Machine-learning estimates, not calculations

[ML-predicted r2SCAN+rVV10] P63/mmc Co(10-11) on Fd-3m Si(111) (remark: this method failed a lab check: work of separation): ideal work of separation (W_sep) = 3.56 J/m2
[ML-predicted r2SCAN+rVV10] P-3m1 ZrS2(0001) on I-42m Ag2ZnSnS4(110): ideal work of separation (W_sep) = 0.28 J/m2